Surrogate-model predictions for known or invented materials:

At the ML-DFT-r2SCAN level, the HfSi<sub>2</sub>Zn<sub>4</sub>(1 1 1) surface in P4<sub>2</sub>/mnm shows a surface energy of 0.87 J/m². At the ML-DFT-r2SCAN level, the Cu<sub>2</sub>Mg<sub>3</sub>Si<sub>3</sub>(10-11) surface in P6<sub>3</sub>/m shows a surface energy of 0.93 J/m². At the ML-DFT-r2SCAN level, Cr2Rh9Pd in P-1 shows a formation energy from the elements of -0.05 eV per atom. According to ML-DFT-r2SCAN, the (131) surface of Ti4CoIr in Cmcm has a surface energy of 2.22 J/m². At the ML-DFT-r2SCAN level, amorphous Si<sub>0.97</sub>Sc<sub>0.03</sub>O<sub>1.99</sub> (remark: a learned potential made the glass) shows a formation energy of -2.93 eV per atom. At the ML-DFT-r2SCAN level, N<sub>6</sub>Ni<sub>2</sub>SrTh<sub>5</sub> in P4mm shows an elastic shear modulus of 78 GPa. According to ML-DFT-HSE06, the (001) surface of BaRh2Ge4O6 in Pbca (from the bulk band edges) has a valence band maximum below the vacuum level of 5.26 eV. At the ML-DFT-r2SCAN level, amorphous SiO<sub>2</sub>/HfO<sub>2</sub> with a mixed-oxide dipole layer (75% Te, 25% Rb) (remark: a learned potential made the glass; this method failed a lab check; the HfO2 is largely crystalline) shows a change in threshold voltage of -1.238 V. At the ML-r²SCAN+rVV10 level, PSSe<sub>7</sub>W<sub>2</sub>Y in P-1 shows a B<sub>0</sub> of 31.9 GPa. At the ML-DFT-r2SCAN level, amorphous Ni44Pt21P35 (remark: a learned potential made the glass; the modulus is about 15% above a fully relaxed glass's) shows a Young's modulus E of 107 GPa. At the ML-DFT-r2SCAN level, Ni5HoP3 in Pnma (remark: 4f levels left out) shows a predicted electronic band gap of 0.00 eV. At the ML-DFT-r2SCAN level, NaLiPbF6 in P-31c shows an elastic shear modulus of 18.0 GPa.